Machine-learning estimates for known or invented materials

We ran ML-r2SCAN with HSE06 band edges on interstitial H in BaCuSeF (P4/nmm) (remark: further charges may be stable) and found that its (0/+) level's depth below the conduction band minimum is 1.56 eV. When interstitial O in CdZn3O4 (P-43m) is calculated with ML-r2SCAN with HSE06 band edges (remark: further charges may be stable), the (0/+) level's depth below the conduction band minimum is 1.13 eV. We ran ML-DD-RSH-CAM on Al at the Be position (Al_Be) in Sn2BeMgAs4 (I-4, tetragonal) (remark: further charges may be stable) and found that its (0/+) level's depth below the conduction band minimum is 0.00 eV. When Al at the Zn position (Al_Zn) in In2ZnTeSe3 (P1, triclinic) is calculated with ML-r2SCAN+rVV10 with HSE06 band edges (remark: further charges may be stable), the (0/+) level's depth below the conduction band minimum is 0.02 eV. We ran ML-r2SCAN with HSE06 band edges on the N vacancy (V_N) in C7H8N4 (P21212, orthorhombic) (remark: further charges may be stable) and found that its (0/+) level's depth below the conduction band minimum is 3.70 eV. When Nd at the Sr position (Nd_Sr) in ScCuSrSe2S (Cmcm, orthorhombic) is calculated with ML-r2SCAN with HSE06 band edges (remark: further charges may be stable; 4f levels left out), the (0/+) level's depth below the conduction band minimum is 0.02 eV. We ran ML-r2SCAN with HSE06 band edges on Sn on In's site in Cu2InAlS4 (I-42m) (remark: further charges may be stable) and found that its (0/+) level's depth below the conduction band minimum is 0.68 eV. When As at the Se position (As_Se) in RhPSe (P213, cubic) is calculated with ML-r2SCAN with HSE06 band edges (remark: further charges may be stable), the (0/+) level's depth below the conduction band minimum is 1.62 eV. When antisite Se on the Ga sublattice (Se_Ga) in GaInSeS (P-3m1, trigonal) is calculated with ML-r2SCAN with HSE06 band edges (remark: further charges may be stable), the (0/+) level's depth below the conduction band minimum is 1.07 eV. When Si at the In position (Si_In) in InMgYSe4 (Imma, orthorhombic) is calculated with ML-HSE06 hybrid DFT (remark: further charges may be stable), the (0/+) level's depth below the conduction band minimum is 0.00 eV. We ran ML-r2SCAN with HSE06 band edges on Si at the Al position (Si_Al) in Al2ZnS4 (Fd-3m, cubic) (remark: further charges may be stable) and found that its (0/+) level's depth below the conduction band minimum is 0.79 eV. We ran ML-DD-RSH-CAM on Nd on Mg's site in SrMg2N2 (P-3m1) (remark: further charges may be stable; 4f levels left out) and found that its (0/+) level's depth below the conduction band minimum is 0.14 eV. We ran ML-r2SCAN+rVV10 with HSE06 band edges on Cl at the S position (Cl_S) in ordered ZrSe0.5S1.5 (C2/m, monoclinic) (remark: further charges may be stable) and found that its (0/+) level's depth below the conduction band minimum is 0.02 eV. When S vacancy in MgHg4S5 (I-4m2) is calculated with ML-HSE06 hybrid DFT (remark: further charges may be stable), the (0/+) level's depth below the conduction band minimum is 0.07 eV. We ran ML-r2SCAN with HSE06 band edges on Te at the Sb position (Te_Sb) in LaBe2SbO6 (R-3, rhombohedral) (remark: further charges may be stable) and found that its (0/+) level's depth below the conduction band minimum is 2.02 eV. When C at the O position (C_O) in ULi4O5 (I4/m, tetragonal) is calculated with ML-r2SCAN with HSE06 band edges (remark: further charges may be stable), the (0/+) level's depth below the conduction band minimum is 1.91 eV. We ran ML-r2SCAN+rVV10 with HSE06 band edges on antisite Te on the Zn sublattice (Te_Zn) in ordered Hg0.875Zn0.125Te (F-43m, cubic) (remark: further charges may be stable) and found that its (0/+) level's depth below the conduction band minimum is 0.15 eV. When Cl on O's site in In2TeO6 (P321) is calculated with ML-HSE06 hybrid DFT (remark: further charges may be stable), the (0/+) level's depth below the conduction band minimum is 0.01 eV. We ran ML-HSE06 hybrid DFT on N at the Se position (N_Se) in CdCu2GeSe2Te2 (C2, monoclinic) (remark: further charges may be stable) and found that its (0/+) level's depth below the conduction band minimum is 0.90 eV. We ran ML-r2SCAN with HSE06 band edges on the O self-interstitial (O_i) in BaSnP2O8 (C2/c, monoclinic) (remark: further charges may be stable) and found that its (0/+) level's depth below the conduction band minimum is 4.22 eV. When F at the O position (F_O) in Ga2SrO4 (P21/c, monoclinic) is calculated with ML-HSE06 hybrid DFT (remark: further charges may be stable), the (0/+) level's depth below the conduction band minimum is 0.71 eV. We ran ML-DD-RSH-CAM on the F vacancy (V_F) in NaSbF6 (R-3, rhombohedral) (remark: further charges may be stable) and found that its (0/+) level's depth below the conduction band minimum is 4.13 eV. When Ca on Si's site in Ca2SiS4 (P21) is calculated with ML-HSE06 hybrid DFT (remark: further charges may be stable), the (0/+) level's depth below the conduction band minimum is 3.09 eV. We ran ML-r2SCAN with HSE06 band edges on N at the S position (N_S) in Nb3LiS8 (Cmcm, orthorhombic) (remark: further charges may be stable) and found that its (0/+) level's depth below the conduction band minimum is 0.69 eV.